Surrogate-model predictions

{"formula": "monoclinic HfO2", "case": "Re on Hf's site next to Zr on Hf's site", "xc": "ML-estimated HSE06", "charge-neutral pair binding energy [eV]": -0.01}